Estimated by a model fitted to DFT

Q: What does estimated HSE06 give for a pair made of an aluminum atom occupying a hafnium lattice site and an interstitial vanadium atom in m-HfO2 (remark: shallow levels aren't counted)?
A: The (2+/1+) defect level above the top of the valence band is 2.91 eV.

Q: What does ML-HSE06 give for B on Zr's site next to interstitial Cu in monoclinic ZrO2 (P21/c) (remark: shallow levels aren't counted)?
A: The (1-/2-) defect level above the top of the valence band is 4.6 eV.